At the ML-r²SCAN+rVV10 level, non-crystalline Ge₂₂Sb₃₄Te₄₄ (remark: a learned potential made the glass) shows a tensile modulus of 26.1 GPa.

According to ML-r²SCAN+rVV10, non-crystalline 50.4Ga₂O₃·31.6GeO₂·18HfO₂ (remark: a learned potential made the glass) has a tensile modulus of 109 GPa.

At the ML-r²SCAN+rVV10 level, non-crystalline Si₇₆C₂₄ (2.130 g/cm3) (remark: a learned potential made the glass) shows a tensile modulus of 110 GPa.

According to ML-r²SCAN+rVV10, amorphous Sn56Zn36N8 oxide (remark: a learned potential made the glass) has a tensile modulus of 117 GPa.

At the ML-r²SCAN+rVV10 level, non-crystalline Hf₂₇.₈Si₆.₉O₅₆.₈N₈.₅ (remark: a learned potential made the glass) shows a tensile modulus of 139 GPa.

At the ML-r²SCAN+rVV10 level, non-crystalline 48TiO₂·40.2HfO₂·11.7Nb₂O₅ (remark: a learned potential made the glass) shows a tensile modulus of 120 GPa.

According to ML-r²SCAN+rVV10, amorphous Si56Ti36Al8 oxide (remark: a learned potential made the glass) has a tensile modulus of 70 GPa.

According to ML-r²SCAN+rVV10, non-crystalline 43Al₂O₃·41Bi₂O₃·16La₂O₃ (remark: a learned potential made the glass) has a tensile modulus of 70 GPa.

According to ML-r²SCAN+rVV10, amorphous Bi56Fe20Zr13W11 oxide (remark: a learned potential made the glass) has a tensile modulus of 56 GPa.

At the ML-r²SCAN+rVV10 level, amorphous Hf93Al7 oxynitride with 82% N (remark: a learned potential made the glass) shows a tensile modulus of 175 GPa.

At the ML-r²SCAN+rVV10 level, non-crystalline 65SiO₂·21HfO₂·9ZrO₂·5SrO (remark: a learned potential made the glass) shows a tensile modulus of 75 GPa.

According to ML-r²SCAN+rVV10, non-crystalline 38.5Al₂O₃·32.5Y₂O₃·29.1SiO₂ (remark: a learned potential made the glass) has a tensile modulus of 114 GPa.

According to ML-r²SCAN+rVV10, amorphous Ge55S27Te18 (remark: a learned potential made the glass) has a tensile modulus of 37.4 GPa.

At the ML-r²SCAN+rVV10 level, non-crystalline W₆₇N₃₃ (2.800 g/cm3) (remark: a learned potential made the glass) shows a tensile modulus of 360 GPa.

According to ML-r²SCAN+rVV10, non-crystalline Ga₃₃Si₂₅Sb₂₉Se₁₃ (remark: a learned potential made the glass) has a tensile modulus of 59 GPa.

At the ML-r²SCAN+rVV10 level, non-crystalline 25.8Ta₂O₅·42.8ZrO₂·31.4HfO₂ (remark: a learned potential made the glass) shows a tensile modulus of 120 GPa.

At the ML-r²SCAN+rVV10 level, non-crystalline 78.6Ta₂O₅·21.4BaO (remark: a learned potential made the glass) shows a tensile modulus of 82 GPa.

According to ML-r²SCAN+rVV10, amorphous Bi88Ni12 oxynitride with 59% N (remark: a learned potential made the glass) has a tensile modulus of 42.6 GPa.

According to ML-r2SCAN meta-GGA, a-Fe₇₅Ni₁₅Hf₁₀ (remark: a learned potential made the glass; the modulus is about 15% above a fully relaxed glass's) has a tensile modulus of 138 GPa.

According to ML-r²SCAN+rVV10, amorphous Zr62Ta24Nb8Ge6 oxide (remark: a learned potential made the glass) has a tensile modulus of 118 GPa.

At the ML-r²SCAN+rVV10 level, non-crystalline 48.1Al₂O₃·43BaO·8.9SiO₂ (remark: a learned potential made the glass) shows a tensile modulus of 75 GPa.

At the ML-r²SCAN+rVV10 level, amorphous Si37B34K29 oxide (remark: a learned potential made the glass) shows a tensile modulus of 30.9 GPa.

At the ML-r²SCAN+rVV10 level, amorphous Nb61N29Hf10 oxide (remark: a learned potential made the glass) shows a tensile modulus of 68 GPa.

At the ML-r²SCAN+rVV10 level, non-crystalline In₃₀Ge₁₂Te₅₈ (remark: a learned potential made the glass) shows a tensile modulus of 26.8 GPa.

According to ML-r²SCAN+rVV10, non-crystalline 58.1TiO₂·11.7Ta₂O₅·21.2GeO₂·8.9SnO₂ (remark: a learned potential made the glass) has a tensile modulus of 98 GPa.

According to ML-r2SCAN meta-GGA, a-Zr₅₉Hf₂₄Al₁₇ (remark: a learned potential made the glass; the modulus is about 15% above a fully relaxed glass's) has a tensile modulus of 84 GPa.

At the ML-r²SCAN+rVV10 level, non-crystalline 35.8Nb₂O₅·30.8Y₂O₃·33.3TiO₂ (remark: a learned potential made the glass) shows a tensile modulus of 101 GPa.

At the ML-r²SCAN+rVV10 level, non-crystalline La₄₁As₁₆Se₄₃ (remark: a learned potential made the glass) shows a tensile modulus of 47.1 GPa.

According to ML-r²SCAN+rVV10, non-crystalline 74Al₂O₃·26Nb₂O₅ (remark: a learned potential made the glass) has a tensile modulus of 137 GPa.

According to ML-r²SCAN+rVV10, amorphous Hf47Ta31Al22 oxide (remark: a learned potential made the glass) has a tensile modulus of 131 GPa.

According to ML-r²SCAN+rVV10, non-crystalline 37B₂O₃·42.5SiO₂·11Al₂O₃·9.4La₂O₃ (remark: a learned potential made the glass) has a tensile modulus of 54 GPa.

At the ML-r²SCAN+rVV10 level, amorphous Si50Al38N12 oxide (remark: a learned potential made the glass) shows a tensile modulus of 85 GPa.